# Learned estimates of DFT results for known or invented materials (not calculations)

When the CaInN (001) surface in Pmma is calculated with ML-r2SCAN, the electron work function is 3.84 eV.
We ran ML-r²SCAN+rVV10 on the AlAu2Te3 (132) surface in C2/m and found that its electron work function is 5.04 eV.
When the (10-1) surface of Ag2IrGa in P21/m is calculated with ML-r2SCAN, the electron work function is 4.36 eV.
When the (001) surface of Pt3Zn2Ga in P4/mmm is calculated with ML-r²SCAN+rVV10, the electron work function is 4.31 eV.
We ran ML-r2SCAN on the Ba4Mg (110) surface in I4/mmm and found that its electron work function is 2.41 eV.
When the NbRu2Ta2TiW (12-1) surface in P2_1/m is calculated with ML-r2SCAN, the electron work function is 4.60 eV.
We ran ML-r²SCAN+rVV10 on the Pt2SeTe2 (11-20) surface in R-3m and found that its electron work function is 4.98 eV.
When the Mn5Sn (01-12) surface in P-3m1 is calculated with ML-r2SCAN, the electron work function is 4.16 eV.